Predictions of a model fitted to DFT for known or invented materials (not simulated directly)

1. Mg2InAsTe2 (Cmc21): ML-r²SCAN + spin-orbit coupling spin-splitting coefficient α for conduction electrons 0.1461 eV Å
2. SrLi2Se2 (P-3m1): ML-r²SCAN + spin-orbit coupling spin-splitting coefficient α for conduction electrons 0.0000 eV Å
3. K3Rb3Y2Nb4Se16 (P212121): ML-r²SCAN + spin-orbit coupling spin-splitting coefficient α for conduction electrons 0.0756 eV Å
4. Mg2HgSe3 (Cmc21): ML-r²SCAN + spin-orbit coupling spin-splitting coefficient α for conduction electrons 0.0790 eV Å
5. C4H6F4K2N2O11Se4 (P-1): ML-r²SCAN + spin-orbit coupling spin-splitting coefficient α for conduction electrons 0.0000 eV Å
6. CaAu2O4 (I41/a): ML-r²SCAN + spin-orbit coupling spin-splitting coefficient α for conduction electrons 0.0000 eV Å
7. K3GaRh2O6 (C2/m): ML-r²SCAN + spin-orbit coupling spin-splitting coefficient α for conduction electrons 0.0000 eV Å
8. BaAlPdF7 (P212121): ML-r²SCAN + spin-orbit coupling spin-splitting coefficient α for conduction electrons 0.0688 eV Å
9. SrCaY2CN2O4 (Pbam): ML-r²SCAN + spin-orbit coupling spin-splitting coefficient α for conduction electrons 0.0000 eV Å
10. K2Ca(TeO3)2 (R-3m): ML-r²SCAN + spin-orbit coupling spin-splitting coefficient α for conduction electrons 0.0000 eV Å
11. Ag3(PF6)Cl2 (Immm): ML-r²SCAN + spin-orbit coupling spin-splitting coefficient α for conduction electrons 0.0000 eV Å
12. LaNd2GaO6 (Pmma): ML-r²SCAN + spin-orbit coupling spin-splitting coefficient α for conduction electrons 0.0000 eV Å
13. Sn14H12O3 (P-1): ML-r²SCAN + spin-orbit coupling spin-splitting coefficient α for conduction electrons 0.0000 eV Å
14. Tl3Pb2I5Cl2 (I4/mmm): ML-r²SCAN + spin-orbit coupling spin-splitting coefficient α for conduction electrons 0.0000 eV Å
15. (C6H10N2)Br2 (P-1): ML-r²SCAN + spin-orbit coupling spin-splitting coefficient α for conduction electrons 0.0000 eV Å
16. SrLu2O4 (strontium lutetium oxide) (Imm2): ML-r²SCAN + spin-orbit coupling spin-splitting coefficient α for conduction electrons 0.0763 eV Å
17. NaCd3AgI4Br3 (P-1): ML-r²SCAN + spin-orbit coupling spin-splitting coefficient α for conduction electrons 0.0000 eV Å
18. K2BaMo2Se8 (R-3m): ML-r²SCAN + spin-orbit coupling spin-splitting coefficient α for conduction electrons 0.0000 eV Å
19. GdBi3Mo2O12 (C2/c): ML-r²SCAN + spin-orbit coupling spin-splitting coefficient α for conduction electrons 0.0000 eV Å
20. ZnIn2GeN4 (P21/m): ML-r²SCAN + spin-orbit coupling spin-splitting coefficient α for conduction electrons 0.0000 eV Å
21. Dy2SF4 (P42/mnm): ML-r²SCAN + spin-orbit coupling spin-splitting coefficient α for conduction electrons 0.0000 eV Å
22. C12H16Cs2N12O16Zn (C2/m): ML-r²SCAN + spin-orbit coupling spin-splitting coefficient α for conduction electrons 0.0000 eV Å
23. Tl2Ti(AcO3)2 (R-3m): ML-r²SCAN + spin-orbit coupling spin-splitting coefficient α for conduction electrons 0.0000 eV Å
24. Sr2LaNbN4 (P2/m): ML-r²SCAN + spin-orbit coupling spin-splitting coefficient α for conduction electrons 0.0000 eV Å
25. AgSrPS4 (Pnma): ML-r²SCAN + spin-orbit coupling spin-splitting coefficient α for conduction electrons 0.0000 eV Å
26. KTl2GaCl4 (P2/m): ML-r²SCAN + spin-orbit coupling spin-splitting coefficient α for conduction electrons 0.0000 eV Å
27. Rb2InBr6 (P-1): ML-r²SCAN + spin-orbit coupling spin-splitting coefficient α for conduction electrons 0.0000 eV Å
28. SrFO3 (C2/m): ML-r²SCAN + spin-orbit coupling spin-splitting coefficient α for conduction electrons 0.0000 eV Å
29. Cs6CeY6Zr2S18 (C2/m): ML-r²SCAN + spin-orbit coupling spin-splitting coefficient α for conduction electrons 0.0000 eV Å
30. PbSnO3 (lead metastannate) (P2/c): ML-r²SCAN + spin-orbit coupling spin-splitting coefficient α for conduction electrons 0.0000 eV Å
31. Ag3(VF6)Cl2 (C2/m): ML-r²SCAN + spin-orbit coupling spin-splitting coefficient α for conduction electrons 0.0000 eV Å
32. RbYPdO3 (C2/m): ML-r²SCAN + spin-orbit coupling spin-splitting coefficient α for conduction electrons 0.0000 eV Å